Calculated results with some random noise added

C on O's site next to interstitial Cu in alpha-quartz SiO2 (P3221) was studied in approximate HSE06 (remark: C_O–Cu_i(+3) may not be converged; the host may rearrange around C_O–Cu_i(+3)), where its E_b (C_O²⁺ + Cu_i¹⁺ ⇌ (C_O-Cu_i)³⁺, positive = bound) equals -1.53 eV.